{"formula": "a-Si0.15Sb0.48Se0.37", "xc": "ML-r2SCAN+rVV10", "remark": "a learned potential made the glass", "modulus of elasticity [GPa]": 22.6}
{"formula": "La3CrTi3O12", "sg": "#6", "xc": "ML-r2SCAN+U", "bulk modulus B0 [GPa]": 182}
{"formula": "NbGa3/ZnSe(110)", "xc": "ML-r2SCAN with HSE06 band edges", "remark": "this method failed a lab check", "electron barrier height [eV]": 0.86}
{"formula": "amorphous Si52Al33Ta15 oxynitride with 25% N", "xc": "ML-r2SCAN+rVV10", "remark": "a learned potential made the glass", "volumetric mass density [g/cm3]": 3.82}
{"formula": "Ca2SnMoO6", "sg": "#14", "case": "for T = 300 K", "xc": "ML-r2SCAN", "lattice thermal conductivity κl in the absence of isotopic disorder [W m-1 K-1]": 6.0}
{"formula": "CoRuAlSi(0 0 1) surface", "sg": "#51", "xc": "ML-r2SCAN", "vacuum work function [eV]": 4.71}
{"formula": "Ccce AuSn4(010) on P42/mnm CoGa3(100)", "xc": "ML-r2SCAN+rVV10", "remark": "this method failed a lab check", "interfacial work of separation [J/m2]": 1.64}
{"formula": "magnesium selenide", "sg": "#160", "case": "vacant selenium site (VSe)", "xc": "ML-DD-RSH-CAM", "remark": "further charges may be stable", "(0/-) thermodynamic transition level above the valence band edge [eV]": 4.40}
{"formula": "ScNi4B4", "sg": "#137", "xc": "ML-r2SCAN", "predicted Eg [eV]": 0.00}
{"formula": "SrHf0.75Ti0.25O3/Y0.5Bi0.5ScO3 interface, strained to KTaO3 (001)", "xc": "an ML model of a dielectric-dependent hybrid + SOC", "remark": "this method failed a lab check", "conduction band step from SrHf0.75Ti0.25O3 to Y0.5Bi0.5ScO3 [eV]": 0.46}
{"formula": "V2PtN", "sg": "P63/mmc", "case": "(10-10) surface", "xc": "ML-r2SCAN", "vacuum work function [eV]": 4.38}
{"formula": "C10H12Cu2N10O2", "sg": "#14", "xc": "ML-r2SCAN", "heat of formation [eV per atom]": -0.03}